Estimated by a model fitted to DFT

We ran surrogate r2SCAN+rVV10 on the rutile-type RuO2(110)/orthorhombic Mo2C(111) interface and found that its work of interfacial separation is 3.87 J/m^2.
When Fd-3m Si(111) on Fm-3m Li2O(111) is calculated with surrogate r2SCAN+rVV10, the work of interfacial separation is 1.14 J/m^2.
When the cubic Fe(110)/hexagonal BaAg5(0001) interface is calculated with surrogate r2SCAN+rVV10, the work of interfacial separation is 2.47 J/m^2.
We ran surrogate r2SCAN+rVV10 on the cubic Ba2MgWO6(100)/cubic CoCr2O4(100) interface and found that its work of interfacial separation is 2.09 J/m^2.
We ran surrogate r2SCAN+rVV10 on Pm-3m TbZn(111) on P-3m1 SrMg2Bi2(10-11) (remark: this method failed a lab check: work of separation) and found that its work of interfacial separation is 1.43 J/m^2.
When the hexagonal CdS(11-20)/cubic NaBr(110) interface is calculated with surrogate r2SCAN+rVV10, the work of interfacial separation is 0.35 J/m^2.
When P63/mcm Nb5N6(10-12) on Pnnm FeAs2(010) is calculated with surrogate r2SCAN+rVV10 (remark: this method failed a lab check: work of separation), the work of interfacial separation is 1.85 J/m^2.
When F-43m CdSe(110) on Fm-3m GeTe(100) is calculated with surrogate r2SCAN+rVV10, the work of interfacial separation is 0.51 J/m^2.